ML estimates for known or invented materials (not first-principles results).

The (100) surface plane of SrAl₂GeO₆ [P2₁/c, No. 14] was studied in ML-r2SCAN, where its ionization potential equals 6.1 eV. The (111) surface of SrOs2Si2 [Fddd] was studied in ML-r2SCAN, where its work function equals 3.2 eV. LiMg₂BS₄ [Pna2₁, No. 33] was studied in ML-r2SCAN, where its electron effective mass equals 0.8 m_e. cubic ScN(100) on rhombohedral NaTlO₂(101̄4) was studied in ML-r2SCAN+rVV10 with HSE06 band edges, where its valence offset (film less substrate) equals 1.9 eV. hexagonal MgTe(101̄0) with a cubic Pt(111) overlayer was studied in ML-r2SCAN+rVV10 with HSE06 band edges (remark: this method failed a lab check), where its electron barrier equals 1.8 eV. Within ML-HSE06 + spin-orbit coupling, the junction between Ge and GaAsSb (Sb fraction 0.125) on InP(001) (remark: this method failed a lab check) is found to have an electron barrier from the first layer into the second of 0.1 eV. Within ML-r2SCAN+rVV10, amorphous Zn66Sn17As17 oxide (remark: a learned potential made the glass) is found to have a Young's modulus of 94 GPa. Within ML-r2SCAN+rVV10, amorphous Si35B28Mg19Ge18 oxide (remark: a learned potential made the glass) is found to have a Young's modulus of 59 GPa. Within ML-r2SCAN, a neutral N vacancy in MgSc3N3 [I-43m] (N-rich) is found to have a formation energy of 4.6 eV. the Ir(100)/TiS₃ monolayer junction was studied in ML-r2SCAN+rVV10, where its unrelaxed work of separation equals 3.1 J/m². Zr₁₀Ti₃Ni₂₀Ge₈Mo₆ [Fm3̄m, No. 225] was studied in ML-r2SCAN, where its resistivity at 300 K equals 154 μΩ cm. Mg4TiN4 [Pbam] was studied in ML-r2SCAN, where its estimated band gap equals 2.5 eV. SrZnSnF₆ [P312, No. 149] was studied in ML-r2SCAN, where its electronic permittivity equals 2.6. Na₂DyPuTe₄ [P1̄, No. 2] was studied in ML-r2SCAN+rVV10, where its formation energy equals -1.5 eV/atom. Within ML-HSE06+D3, Ge₂P₂S₆ClF [P1̄, No. 2] is found to have a formation energy of -0.6 eV/atom. Within ML-r2SCAN, quasi-harmonic to first order, Hf2Al3 [P-3m1] is found to have a mean linear thermal expansion at 300 K by r2SCAN of 9 10⁻⁶/K.